Properties predicted by machine learning for real and hypothetical materials

compound & functional & remark & ideal work of separation [J/m^2] \\
\hline
P$\bar{3}$m1 Sc$_2$C(0001) on a P$\bar{3}$m1 Mg$_3$Nb$_6$O$_{11}$(11$\bar{2}$0) substrate & ML-r2SCAN+rVV10 & this method failed a lab check & 2.87 \\